Estimates for ideal, clean interfaces

{"formula": "cubic HfN (100) on tetragonal In (001)", "xc": "ML-predicted r²SCAN+rVV10", "work of separation [J m⁻²]": 1.39}
{"formula": "Fm-3m Al(111) on Pm-3m VTc(111)", "xc": "ML-predicted r²SCAN+rVV10", "work of separation [J m⁻²]": 4.71}
{"formula": "I4/mmm Hf3Te2(001) on R-3m PtCoO2(01-12)", "xc": "ML-predicted r²SCAN+rVV10", "work of separation [J m⁻²]": 0.65}
{"formula": "F-43m BeTe(110) on Ibam SiSe2(010)", "xc": "ML-predicted r²SCAN+rVV10", "work of separation [J m⁻²]": 0.15}